Calculated results with some random noise added

[approximate HSE06 hybrid DFT] hafnon (hafnium(IV) silicate), N_O–H_i complex: association energy (energy released on pairing) for neutral defects = 5.98 eV
[approximate HSE06 hybrid DFT] diamond cubic Si in Fd-3m, Bi on Si's site next to Sn on Si's site: association energy (energy released on pairing) for (Bi_Si–Sn_Si) (q = +1) formed from Bi_Si (q = +1) + Sn_Si (q = 0) = -0.12 eV